Estimates for ideal, clean interfaces

Q: What does estimated r2SCAN+rVV10 give for Cu₂GeTe₃(010) grown on PbBi₂S₄(001) (remark: this method failed a lab check: work of separation)?
A: The work of separation is 0.4 J/m².

Task: estimate the estimated r2SCAN+rVV10 result for Re(101̄0) grown on V₂AlC(0001).
Answer: work of separation 5.7 J/m²

Q: What does estimated r2SCAN+rVV10 give for CoGa₃(001) grown on ZrMo₂(100)?
A: The work of separation is 4.1 J/m².

Q: What does estimated r2SCAN+rVV10 give for TmAu(100) grown on HfW₂(100)?
A: The work of separation is 3.9 J/m².

Task: estimate the estimated r2SCAN+rVV10 result for Ni₃S₂(011̄2) grown on ScGe(010).
Answer: work of separation 2.9 J/m²

Task: estimate the estimated r2SCAN+rVV10 result for SrMg₂As₂(101̄1) grown on CdBr₂(0001).
Answer: work of separation 0.2 J/m²

Task: estimate the estimated r2SCAN+rVV10 result for Fm-3m Pd(110) on Pnma CaSnO3(001) (remark: this method failed a lab check: work of separation).
Answer: work of separation 1.9 J/m²

Task: estimate the estimated r2SCAN+rVV10 result for Pm-3m Cu3Au(100) on I41/amd YSi2(001).
Answer: work of separation 2.9 J/m²

Task: estimate the estimated r2SCAN+rVV10 result for a film of Tl(0001) on Zr-terminated CaZrO₃(010) (remark: this method failed a lab check: a work of adhesion's change between two substrates).
Answer: work of separation 0.6 J/m²

Task: estimate the estimated r2SCAN+rVV10 result for Pm-3m SmRh(100) on P2/c InNbO4(11-1) (remark: this method failed a lab check: work of separation).
Answer: work of separation 2.8 J/m²

Q: What does estimated r2SCAN+rVV10 give for Au(111) grown on Ta₅N₆(0001)?
A: The work of separation is 2.8 J/m².

Task: estimate the estimated r2SCAN+rVV10 result for a film of CuAu(101) on BaSO₄(100) (remark: this method failed a lab check: a work of adhesion's change between two substrates).
Answer: work of separation 0.5 J/m²

Q: What does estimated r2SCAN+rVV10 give for GdAlO₃(001) grown on BiGaO₃(001)?
A: The work of separation is 1.7 J/m².

Q: What does estimated r2SCAN+rVV10 give for a film of Ga(010) on BiOCl(001) (remark: this method failed a lab check: a work of adhesion's change between two substrates)?
A: The work of separation is 0.3 J/m².

Q: What does estimated r2SCAN+rVV10 give for Pb(001) on HfO2(001) (baddeleyite structure) (remark: this method failed a lab check: a work of adhesion's change between two substrates)?
A: The work of separation is 0.5 J/m².

Task: estimate the estimated r2SCAN+rVV10 result for FeRh(110) grown on TaO₂(110).
Answer: work of separation 1.8 J/m²